Calculated results with some random noise added

When C at a site normally held by O directly beside Ga at a site normally held by Zr in monoclinic ZrO2 is calculated with approximate HSE06, the binding energy for C_O(+2) + Ga_Zr(-1) → C_O–Ga_Zr(+1) is 2.29 eV.
When the P-on-Si substitution paired with the N interstitial at nearest-neighbour distance in 4H-SiC (P63mc) is calculated with approximate HSE06, the energy of the +2/+1 transition below the conduction band bottom is 3.1 eV.
We ran approximate HSE06 on the nearest-neighbour pair of substitutional Sn on the Ga site and substitutional Li on the Ga site in hexagonal GaN and found that its pair binding energy at total charge +1 is -0.07 eV.
When substitutional Si on the Hf site and one N atom in an interstitial position side by side in monoclinic HfO2 is calculated with approximate HSE06, the ε(+3/+2) − E_V is 1.34 eV.
We ran approximate HSE06 on the F_O-La_Zr pair in HfZrO4 (Pc) (an ordered alloy) and found that its +1/0 thermodynamic level (from VBM) is 0.05 eV.